Surrogate-model predictions

## monoclinic Ga2O3, nearest-neighbor pair of a F interstitial and Ge substituting for Ga
surrogate HSE06 results
association energy for Ge_Ga(+1) + F_i(+1) → Ge_Ga–F_i(+2): -0.43 eV

## monoclinic HfO2, interstitial Fe with Ta occupying one Hf site as its nearest neighbour
ML-estimated HSE06 results
binding energy of the +2 complex: -0.17 eV